Surrogate-model predictions

1. baddeleyite-type HfO₂, interstitial N complexed with interstitial N: ML-estimated HSE (remark: shallow levels aren't counted) (2-/4-) thermodynamic transition level above the valence band edge 4.1 eV
2. 4H-SiC in P63mc, Pt on C's site next to interstitial C: ML-predicted HSE (remark: shallow levels aren't counted) (1-/2-) thermodynamic transition level above the valence band edge 2.83 eV